Estimated by a model fitted to DFT

{"compound": "P213 PdGa(110) on Fm-3m Al(111)", "method": "ML-r2SCAN+rVV10", "W_sep [J/m²]": 2.76}
{"compound": "orthorhombic BaSiO₃(001) covered by tetragonal HfH₂(101)", "method": "ML-r2SCAN+rVV10", "remark": "this method failed a lab check: work of separation", "W_sep [J/m²]": 0.83}